Machine-learning estimates, not calculations

Co(0001) on TiSi2(001) (C54 structure) by ML-predicted r²SCAN+rVV10 (remark: this method has passed no lab check, and failed one on pairs that react) => interfacial cleavage energy 4.4 J/m^2
Pm-3m Sr3SnO(110) on Fd-3m YNi2(110) by ML-predicted r²SCAN+rVV10 => work of separation (WoS) 2 J/m^2